Machine-learning estimates, not calculations

## rhombohedral Ni3Se2(10-11)/InSe(0001) (P63/mmc)
estimated r2SCAN+rVV10 results
remark: this method failed a lab check: work of separation
work of interfacial separation: 0.3 J m-2

## Pnma CoB(210) on Fd-3m HfW2(110)
estimated r2SCAN+rVV10 results
work of interfacial separation: 4.9 J m-2

## cubic CoSi2(110)/cubic BaF2(110)
estimated r2SCAN+rVV10 results
remark: this method failed a lab check: work of separation
work of interfacial separation: 0.5 J m-2

## cubic LuRh2(110)/orthorhombic Ge2ON2(110)
estimated r2SCAN+rVV10 results
remark: this method failed a lab check: work of separation
work of interfacial separation: 2.8 J m-2

## monoclinic Hf2Te(001)/orthorhombic LaRhO3(100)
estimated r2SCAN+rVV10 results
remark: this method failed a lab check: work of separation
work of interfacial separation: 2.2 J m-2

## Pm-3m TiRu(111) on Fm-3m BaF2(111)
estimated r2SCAN+rVV10 results
remark: this method failed a lab check: work of separation
work of interfacial separation: 1.7 J m-2

## Fm-3m NaBr(100) on Amm2 KNbO3(100)
estimated r2SCAN+rVV10 results
work of interfacial separation: 0.3 J m-2

## cubic HoAs(100)/cubic NiAl(110)
estimated r2SCAN+rVV10 results
work of interfacial separation: 1.5 J m-2

## P4/mmm FePt(100) on P4/mmm TiAl(110)
estimated r2SCAN+rVV10 results
work of interfacial separation: 4.7 J m-2

## cubic Fe(110)/trigonal GaPO4(0001)
estimated r2SCAN+rVV10 results
remark: this method failed a lab check: work of separation
work of interfacial separation: 1.9 J m-2

## cubic Sr3SnO(100)/orthorhombic HfGe2(010)
estimated r2SCAN+rVV10 results
work of interfacial separation: 1.9 J m-2

## Pnnm PtGe2(101) on Fd-3m LiGa(110)
estimated r2SCAN+rVV10 results
work of interfacial separation: 1.8 J m-2

## cubic SrPd2(111)/cubic LaZn(111)
estimated r2SCAN+rVV10 results
work of interfacial separation: 2.5 J m-2

## TiO2(101) (anatase structure)/Hf(0001) interface
estimated r2SCAN+rVV10 results
remark: this method failed a lab check: a work of adhesion's change between two substrates
work of separation (WoS): 2.7 J m-2

## tetragonal SnO2(110)/orthorhombic Sr2Ta2O7(010)
estimated r2SCAN+rVV10 results
work of interfacial separation: 0.6 J m-2

## Zr-terminated SrZrO3(010) (orthorhombic perovskite structure)/Mg(0001) interface
estimated r2SCAN+rVV10 results
remark: this method failed a lab check: a work of adhesion's change between two substrates
work of separation (WoS): 0.9 J m-2

## N-terminated MoN(11−20) (δ-MoN structure)/Fe(110) interface
estimated r2SCAN+rVV10 results
remark: this method has passed no lab check, and failed one on pairs that react
work of separation (WoS): 2.6 J m-2

## cubic K(110)/hexagonal Ru(0001)
estimated r2SCAN+rVV10 results
work of interfacial separation: 1.2 J m-2

## Pbcn FeAl3Si2(100) on Im-3m Cs(100)
estimated r2SCAN+rVV10 results
work of interfacial separation: 0.9 J m-2

## cubic KZnF3(100)/cubic InAs(100)
estimated r2SCAN+rVV10 results
work of interfacial separation: 0.7 J m-2

## tetragonal MgGeP2(100)/cubic Cu2O(111)
estimated r2SCAN+rVV10 results
work of interfacial separation: 1.3 J m-2

## R-3m NaHF2(01-12) on I-42d SiO2(001)
estimated r2SCAN+rVV10 results
work of interfacial separation: 1.9 J m-2

## P-3m1 PtSe2(0001) on Fm-3m TbTe(100)
estimated r2SCAN+rVV10 results
work of interfacial separation: 0.8 J m-2

## cubic FeCo(110)/tetragonal Hf3Ge2(100)
estimated r2SCAN+rVV10 results
work of interfacial separation: 3.8 J m-2